Estimates from a network trained on simulations for real and hypothetical materials.

amorphous Hf8Zn8S84
functional: ML-r2SCAN+rVV10
remark: a learned potential made the glass
formation energy: -0.3 eV/atom